Values estimated by a neural network for known or invented materials (not calculations).

1. La₃Ge₄As₄ (Immm): ML-r2SCAN meta-GGA imaginary part of the interband dielectric function at 0.5 eV 46
2. Pd3Cu2Sb (P3): ML-r2SCAN meta-GGA imaginary part of the interband dielectric function at 0.5 eV 84
3. Y₄Cu₂ZnAl (R3̄m): ML-r2SCAN meta-GGA imaginary part of the interband dielectric function at 0.5 eV 52
4. NiZn₂ (Fm3̄m): ML-r2SCAN meta-GGA imaginary part of the interband dielectric function at 0.5 eV 37.3
5. Zr₂RhPtAl₄ (Amm2): ML-r2SCAN meta-GGA imaginary part of the interband dielectric function at 0.5 eV 29.0
6. YGaB₄ (P6/mmm): ML-r2SCAN meta-GGA imaginary part of the interband dielectric function at 0.5 eV 26.1
7. Pt₂Pd₃Au₂ (C2/m): ML-r2SCAN meta-GGA imaginary part of the interband dielectric function at 0.5 eV 128
8. Th₂Tl₃ (P4/m): ML-r2SCAN meta-GGA imaginary part of the interband dielectric function at 0.5 eV 73
9. Au2ZnGa2 (P63/mmc): ML-r2SCAN meta-GGA imaginary part of the interband dielectric function at 0.5 eV 68
10. VNb₂S₆ (C2/m): ML-r²SCAN+rVV10 imaginary part of the interband dielectric function at 0.5 eV 14.8
11. La2Co2In (Immm): ML-r2SCAN meta-GGA imaginary part of the interband dielectric function at 0.5 eV 58
12. AlSn₃ (I4/mmm): ML-r2SCAN meta-GGA imaginary part of the interband dielectric function at 0.5 eV 101